Predictions of a model fitted to DFT (not calculations):

ML-r2SCAN+U run on Ba4Rh6O19 (I23) finished: absorptive part of the interband relative permittivity at 1.25 eV = 6.2
ML-r2SCAN+U shifted to the HSE06 gap run on tetragonal Ca3Fe5Mn10O30Sn2 (P4_2/nmc, #137) finished: RI (long-wavelength limit) = 2.40
ML-HSE06 run on CsRbIn2Br8 (I-4) finished: predicted direct gap Eg,dir with spin-orbit coupling included = 4.08 eV
ML-r2SCAN run on Cs2K4Pt7Au7 (Cmmm) finished: density of electronic states at εF = 0.287 per eV per atom